| crystal | functional | remark | effective work function (EWF) [eV] |
|---|---|---|---|
| largely disordered CaTa on amorphous Al2O3 with 4.5 O/nm² between them | ML-DFT (r2SCAN) | a learned potential made the glass; this method failed a lab check | 3.13 |
| crystalline Ti3YN4/a-HfO2 interface | ML-DFT (r2SCAN) | a learned potential made the glass; this method failed a lab check | 3.54 |
| NbSc/a-HfO2 interface | ML-DFT (r2SCAN) | a learned potential made the glass; this method failed a lab check | 3.39 |
| Sc3Mn on amorphous HfSiO4 with 2 O/nm² between them | ML-DFT (r2SCAN) | a learned potential made the glass; this method failed a lab check | 3.73 |
| Lu3Ca/a-Al2O3 interface | ML-DFT (r2SCAN) | a learned potential made the glass; this method failed a lab check | 3.29 |
| Au3V/a-HfO2 interface | ML-DFT (r2SCAN) | a learned potential made the glass; this method failed a lab check | 4.41 |
| largely disordered LaTi/a-ZrO2 interface, interfacial oxygen 2 nm⁻² | ML-DFT (r2SCAN) | a learned potential made the glass; this method failed a lab check | 3.45 |
| Sn3Zn/a-ZrO2 interface, interfacial oxygen 4.5 nm⁻² | ML-DFT (r2SCAN) | a learned potential made the glass; this method failed a lab check | 4.52 |
| crystalline Ir3Ru/a-ZrO2 interface | ML-DFT (r2SCAN) | a learned potential made the glass; this method failed a lab check | 4.91 |
| BaTl/a-ZrO2 interface | ML-DFT (r2SCAN) | a learned potential made the glass; this method failed a lab check | 3.54 |
| Ru3Ti/a-ZrO2 interface, interfacial oxygen 2 nm⁻² | ML-DFT (r2SCAN) | a learned potential made the glass; this method failed a lab check | 4.30 |
| Sr3N/a-Al2O3 interface | ML-DFT (r2SCAN) | a learned potential made the glass; this method failed a lab check | 3.22 |
| AlAg on amorphous Al2O3 | ML-DFT (r2SCAN) | a learned potential made the glass; this method failed a lab check | 3.77 |
| largely disordered MoSr on amorphous ZrO2 | ML-DFT (r2SCAN) | a learned potential made the glass; this method failed a lab check | 3.52 |
| crystalline AuW on amorphous HfSiO4 with 2 O/nm² between them | ML-DFT (r2SCAN) | a learned potential made the glass; this method failed a lab check | 4.92 |
| crystalline W3MoN4/a-Al2O3 interface, interfacial oxygen 7 nm⁻² | ML-DFT (r2SCAN) | a learned potential made the glass; this method failed a lab check | 5.77 |
| V3Ir/a-ZrO2 interface | ML-DFT (r2SCAN) | a learned potential made the glass; this method failed a lab check | 4.07 |
| Co3Ti/a-ZrO2 interface | ML-DFT (r2SCAN) | a learned potential made the glass; this method failed a lab check | 4.15 |
| Mo3Mn/a-ZrO2 interface | ML-DFT (r2SCAN) | a learned potential made the glass; this method failed a lab check | 4.02 |
| crystalline Tc3Al on amorphous Al2O3 with 7 O/nm² between them | ML-DFT (r2SCAN) | a learned potential made the glass; this method failed a lab check | 5.10 |
| RhSc on amorphous ZrO2 with 4.5 O/nm² between them | ML-DFT (r2SCAN) | a learned potential made the glass; this method failed a lab check | 3.77 |
| ScPd/a-Al2O3 interface | ML-DFT (r2SCAN) | a learned potential made the glass; this method failed a lab check | 3.62 |
| Ru3Tc/a-HfSiO4 interface | ML-DFT (r2SCAN) | a learned potential made the glass; this method failed a lab check | 4.53 |
| Ga3Ir/a-HfO2 interface | ML-DFT (r2SCAN) | a learned potential made the glass; this method failed a lab check | 3.78 |